Calculated results with some random noise added

| Crystal | Space group | Case | Method | Remark | Result |
|---|---|---|---|---|---|
| silicon | - | P at a site normally held by Si immediately neighbouring Zn substituting for Si | approximate HSE06 | - | energy of the 0/-1 transition below the conduction band bottom 0.92 eV |
| alpha-Al2O3 | R-3c | La_Al-V_O pair | approximate HSE06 | - | transition level above valence band (0/-1) 7.27 eV |
| wurtzite AlN | - | H interstitial beside Zn on the Al site | approximate HSE06 | - | neutral binding energy 4.57 eV |
| 4H-SiC | P63mc | complex of an As_Si substitution and Si at a C site | approximate HSE06 | As_Si–Si_C(+1) can rearrange into a lower defect; As_Si–Si_C can rearrange into a lower defect | E(+1/-1) − E_VBM 3.07 eV |
| β-Ga2O3 | C2/m | S on O's site next to Si on Ga's site | approximate HSE06 | S_O–Si_Ga(+7) may not be converged; the host may rearrange around S_O–Si_Ga(+7); S_O(+4) may not be converged; the host may rearrange around S_O(+4) | defect-pair binding energy for S_O(+4) + Si_Ga(+1) + 2 h⁺ → S_O–Si_Ga(+7) -1.76 eV |
| monoclinic ZrO2 | P21/c | Y_Zr-H_i pair | approximate HSE06 | - | 0/-2 level relative to the VBM 4.16 eV |
| monoclinic HfO2 | P21/c | one C atom in place of a host O atom adjacent to Y occupying one Hf site | approximate HSE06 | C_O–Y_Hf(+5) has rearranged away from the named sites; C_O–Y_Hf(+5) may not be converged | position of the +5/+3 level above the VBM 2.14 eV |
| HfZrO4 | Pc | complex of Sr substituting for Hf and W in place of one Hf atom, an ordered alloy | approximate HSE06 | - | pair binding energy at total charge -3 -0.12 eV |
| low quartz (SiO2) | - | nearest-neighbour configuration of N on the O sublattice and C on the O sublattice | approximate HSE06 | C_O–N_O(-1) has rearranged away from the named sites; C_O–N_O(-1) may not be converged | position of the 0/-1 level above the VBM 5.09 eV |
| InGaZnO4 | P2/m | Al_Zn-V_O pair, an ordered alloy | approximate HSE06 | - | complex binding energy for total charge +3 -1.05 eV |
| CaF2 | Fm-3m | complex of La in place of one Ca atom and O on the F site | approximate HSE06 | the host may rearrange around La_Ca–O_F(+2); the host may rearrange around O_F(+1) | binding energy (positive if they attract) (La_Ca(+1) + O_F(+1) → La_Ca–O_F(+2)) -0.42 eV |
| wurtzite GaN | P63mc | cadmium at a gallium site paired with cadmium at a gallium site | approximate HSE06 | - | location of ε(-1/-2) above the valence band edge 1.03 eV |